Properties predicted by machine learning (not first-principles results):

We ran ML-r²SCAN+rVV10 on a neutral Ag monovacancy (VAg) in Na₂AgP [Ccce, no. 68] (under silver-rich conditions) and found that its ΔE_f is 1.51 eV. We ran ML-r²SCAN+U on Mn4V3Fe4PO20 [P-1] and found that its effective hole mass is 6.8 m_e. We ran ML-r²SCAN+rVV10 on RbInBr2 [R-3m] and found that its formation energy per atom is -1.32 eV atom⁻¹. When a TiCu₂Al/CdZnTe₂(110) Schottky contact is calculated with ML-r²SCAN with HSE06 band edges (remark: this method failed a lab check), the electron barrier height is 0.40 eV.